According to ML-r2SCAN+rVV10, K2Na4H4W2O11 (R3m) has an elastic modulus of 51 GPa.
According to ML-r2SCAN+rVV10, SnBi6Te10 (tin bismuth telluride) (R-3m) has a phonon free energy F_ph(1000 K) of -576 meV/atom.
According to ML-r2SCAN, V4Mg(CN2)4F2 (P21/c) has a phonon free energy F_ph(100 K) of 97.1 meV/atom.
At the ML-r2SCAN level, intermetallic CrNiCu2 (Pmmm) shows an Im ε_inter at ħω = 1 eV of 43.9.